Task: estimate the ML-r2SCAN+rVV10 result for K<sub>2</sub>ScAg<sub>3</sub>Sb<sub>4</sub> (space group P-4m2, tetragonal).
Answer: Drude plasma frequency 3.99 eV

Task: estimate the ML-r2SCAN+rVV10 result for Sr<sub>2</sub>La<sub>2</sub>Te<sub>3</sub>SF<sub>2</sub> (space group C2/c, monoclinic).
Answer: compression modulus 51.0 GPa

Task: estimate the ML-r2SCAN result for Sc<sub>4</sub>NbN<sub>5</sub> (space group Immm, orthorhombic).
Answer: shear elastic modulus 179 GPa

Task: estimate the ML-r2SCAN result for Mg<sub>4</sub>Ru (space group P4/nbm, tetragonal).
Answer: estimated bandgap 0.00 eV

Q: What does ML-r2SCAN+rVV10 with HSE06 band edges give for Fm-3m Rh(111) on Fm-3m LiI(100) (remark: this method failed a lab check)?
A: The Schottky barrier Φ<sub>n</sub> is 2.52 eV.

Task: estimate the ML-r2SCAN result for the (041) LuWNi<sub>4</sub> surface (space group Pbam, orthorhombic).
Answer: γ<sub>surf</sub> 2.31 J/m2

Q: What does ML-r2SCAN+rVV10 give for Tl<sub>2</sub>GeCl<sub>6</sub> (space group Fm-3m, cubic)?
A: The E<sub>form</sub> is -1.21 eV/atom.

Q: What does ML-r2SCAN+rVV10 give for AgMg(110) on SiC(110) (zinc blende structure) (remark: this method failed a lab check)?
A: The work of interfacial separation per unit area is 2.11 J/m2.

Q: What does ML-r2SCAN give for the (211) TlCu<sub>6</sub>O<sub>8</sub>I surface (space group Fm-3m, cubic)?
A: The γ<sub>surf</sub> is 0.94 J/m2.

Q: What does ML-RPBE give for the (111) AlCrTa<sub>2</sub>O<sub>8</sub> surface (space group Cmm2, orthorhombic)?
A: The RPBE ΔE<sub>ads</sub>(*H) is -0.49 eV.

Q: What does ML-r2SCAN give for a single rhodium impurity atom in cobalt (Co) (space group P6/mmm, hexagonal)?
A: The enthalpy of solution from the pure element is 0.20 eV.

Task: estimate the ML-HSE06 + SOC result for AlP0.625N0.375/AlAs0.375Sb0.625 on In0.75Al0.25As(001) (remark: this method failed a lab check).
Answer: ΔE<sub>c</sub> (AlAs<sub>0.375</sub>Sb<sub>0.625</sub> relative to AlP<sub>0.625</sub>N<sub>0.375</sub>) 0.72 eV

Task: estimate the ML-r2SCAN+rVV10 result for Pd2CuO6 (space group P-1) (remark: without LO-TO splitting).
Answer: ω<sub>max</sub>(Γ) 699 cm^-1

Task: estimate the ML model of a dielectric-dependent hybrid + SOC result for PbHfO3/SrZrO3 on SrZr0.25Hf0.75O3(001) (remark: this method failed a lab check).
Answer: ΔE<sub>v</sub> (PbHfO<sub>3</sub> relative to SrZrO<sub>3</sub>) 1.25 eV

Task: estimate the ML-r2SCAN with hybrid band edges result for the Ti<sub>0.9</sub>Sm<sub>0.1</sub>O<sub>1.19</sub>N<sub>0.51</sub>/Si insulator-semiconductor interface (remark: a learned potential made the glass; this method failed a lab check; 4f levels left out).
Answer: conduction band offset (Ti<sub>0.9</sub>Sm<sub>0.1</sub>O<sub>1.19</sub>N<sub>0.51</sub> minus Si) -0.08 eV

Task: estimate the ML-r2SCAN+rVV10 result for NaLi<sub>2</sub>Sb (space group Fm-3m, cubic).
Answer: E<sub>form</sub> -0.69 eV/atom

Task: estimate the ML-r2SCAN+rVV10 with HSE06 band edges result for SrO(001) with a Cu<sub>3</sub>Au(111) overlayer.
Answer: Schottky barrier Φ<sub>n</sub> 2.61 eV

Q: What does ML-r2SCAN+rVV10 with HSE06 band edges give for Fm-3m Au(111) on I-42d AgGaTe2(103) (remark: this method failed a lab check)?
A: The Schottky barrier Φ<sub>n</sub> is 0.64 eV.

Task: estimate the ML-r2SCAN result for Be<sub>4</sub>WN<sub>4</sub> (space group P3m1, trigonal).
Answer: hole mass 0.82 m0

Task: estimate the ML-r2SCAN with HSE06's shift result for amorphous Ga76Si18In6 oxide (remark: a learned potential made the glass; this method failed a lab check).
Answer: estimated Tauc bandgap E<sub>g</sub> 3.62 eV

Q: What does ML-r2SCAN with HSE06's shift give for amorphous Si74Zr15Mg11 oxynitride with 26% N (remark: a learned potential made the glass; this method failed a lab check)?
A: The estimated Tauc bandgap E<sub>g</sub> is 4.31 eV.

Task: estimate the ML-r2SCAN with HSE06 band edges result for a ZrGa/ZnTe(001) stack (remark: this method failed a lab check).
Answer: Schottky barrier Φ<sub>n</sub> 1.28 eV

Task: estimate the ML-HSE06 result for ZnNpO<sub>4</sub> (space group Cmmm, orthorhombic).
Answer: estimated bandgap 3.22 eV

Task: estimate the ML-r2SCAN result for Zr<sub>7</sub>Ta<sub>8</sub>RhC<sub>16</sub> (space group P-1, triclinic).
Answer: compression modulus 285 GPa